# Output of a DFT surrogate for possibly hypothetical materials (not simulated directly)

When amorphous Hf80Ti12Y8 oxide is calculated with ML-r2SCAN with HSE06's shift (remark: a learned potential made the glass; this method failed a lab check), the estimated optical gap E$_{opt}$ from Tauc extrapolation is 4.41 eV.

We ran ML-r2SCAN with HSE06's shift on Nb$_{0.58}$Zr$_{0.24}$Ta$_{0.18}$O$_{2.38}$ glass (remark: a learned potential made the glass; this method failed a lab check) and found that its estimated optical gap E$_{opt}$ from Tauc extrapolation is 4.27 eV.

We ran ML-r2SCAN with HSE06's shift on Al$_{0.43}$Ti$_{0.31}$Sr$_{0.26}$O$_{1.525}$ glass (remark: a learned potential made the glass; this method failed a lab check) and found that its estimated optical gap E$_{opt}$ from Tauc extrapolation is 4.72 eV.

We ran ML-r2SCAN with HSE06's shift on Ge$_{0.4}$Sb$_{0.15}$Te$_{0.45}$ glass (remark: a learned potential made the glass; this method failed a lab check) and found that its estimated optical gap E$_{opt}$ from Tauc extrapolation is 0.37 eV.

When Lu$_{0.54}$B$_{0.46}$O$_{1.5}$ glass is calculated with ML-r2SCAN with HSE06's shift (remark: a learned potential made the glass; this method failed a lab check), the estimated optical gap E$_{opt}$ from Tauc extrapolation is 6.07 eV.

We ran ML-r2SCAN with HSE06's shift on amorphous Si95B5 oxynitride with 81% N (remark: a learned potential made the glass; this method failed a lab check) and found that its estimated optical gap E$_{opt}$ from Tauc extrapolation is 4.65 eV.

We ran ML-r2SCAN with HSE06's shift on amorphous Ti68Sb17In15 oxide (remark: a learned potential made the glass; this method failed a lab check) and found that its estimated optical gap E$_{opt}$ from Tauc extrapolation is 3.93 eV.

We ran ML-r2SCAN with HSE06's shift on Zn$_{0.58}$B$_{0.42}$O$_{1.21}$ glass (remark: a learned potential made the glass; this method failed a lab check) and found that its estimated optical gap E$_{opt}$ from Tauc extrapolation is 3.87 eV.

We ran ML-r2SCAN with HSE06's shift on hafnium niobium silicon oxynitride glass (Nb/(Hf+Nb+Si) = 0.28, Si/(Hf+Nb+Si) = 0.21, N/(N+O) = 0.13) (remark: a learned potential made the glass; this method failed a lab check) and found that its estimated optical gap E$_{opt}$ from Tauc extrapolation is 3.81 eV.

When silicon strontium oxynitride glass (Sr/(Si+Sr) = 0.47, N/(N+O) = 0.58) is calculated with ML-r2SCAN with HSE06's shift (remark: a learned potential made the glass; this method failed a lab check), the estimated optical gap E$_{opt}$ from Tauc extrapolation is 3.88 eV.

When amorphous Al45Ir30Hf25 oxide is calculated with ML-r2SCAN with HSE06's shift (remark: a learned potential made the glass; this method failed a lab check), the estimated optical gap E$_{opt}$ from Tauc extrapolation is 4.19 eV.

When amorphous Ta71Co16La13 oxide is calculated with ML-r2SCAN with HSE06's shift (remark: a learned potential made the glass; this method failed a lab check), the estimated optical gap E$_{opt}$ from Tauc extrapolation is 4.58 eV.

When Nb$_{0.65}$Ta$_{0.18}$K$_{0.12}$Si$_{0.05}$O$_{2.235}$ glass is calculated with ML-r2SCAN with HSE06's shift (remark: a learned potential made the glass; this method failed a lab check), the estimated optical gap E$_{opt}$ from Tauc extrapolation is 4.24 eV.

We ran ML-r2SCAN with HSE06's shift on amorphous Si55Ca23Ti22 oxynitride with 22% N (remark: a learned potential made the glass; this method failed a lab check) and found that its estimated optical gap E$_{opt}$ from Tauc extrapolation is 3.90 eV.

When Hf$_{0.78}$Si$_{0.15}$Al$_{0.07}$O$_{1.96}$ glass is calculated with ML-r2SCAN with HSE06's shift (remark: a learned potential made the glass; this method failed a lab check), the estimated optical gap E$_{opt}$ from Tauc extrapolation is 5.65 eV.

When hafnium yttrium zirconium oxynitride glass (Y/(Hf+Y+Zr) = 0.3, Zr/(Hf+Y+Zr) = 0.29, N/(N+O) = 0.49) is calculated with ML-r2SCAN with HSE06's shift (remark: a learned potential made the glass; this method failed a lab check), the estimated optical gap E$_{opt}$ from Tauc extrapolation is 3.16 eV.